| crystal | space group | method | width of hyperbolic range [eV] |
|---|---|---|---|
| Ti2V3Cu | C2/m | ML-r²SCAN | 0.00 |
| Nb12AgPt3W2 | Imm2 | ML-r²SCAN | 0.00 |
| Pt₉SnNiHf₂Y₂ | P4/mmm, No. 123 | ML-r²SCAN | 0.00 |
| Fe7P | I4/mmm | ML-r²SCAN | 0.00 |
| In₄AsGe₃ | I4/mcm, No. 140 | ML-r²SCAN+rVV10 | 0.00 |
| LaPd2PtP | P4/nmm | ML-r²SCAN | 0.00 |
| Pt₂BiO₆ | P3̄1m, No. 162 | ML-r²SCAN | 0.00 |
| La4CoSi3Ru4 | I4mm | ML-r²SCAN | 0.00 |
| Ir₃Ge₂Te | Pnma, No. 62 | ML-r²SCAN+rVV10 | 0.00 |
| Sc₅As₃Sb | P6₃/mcm, No. 193 | ML-r²SCAN | 0.00 |
| SnCuNb₄B₂ | P6̄m2, No. 187 | ML-r²SCAN | 0.00 |
| ZrSc4Ti3B16 | P-6 | ML-r²SCAN | 0.00 |
| PdMo₃CrV₁₄ | Cmm2, No. 35 | ML-r²SCAN | 0.00 |
| Pt₂Y₂Ca | P4/mbm, No. 127 | ML-r²SCAN | 0.00 |
| Hf8GePd8Au | I4/mmm | ML-r²SCAN | 0.00 |
| AgMgGe₂ | Cmcm, No. 63 | ML-r²SCAN | 0.00 |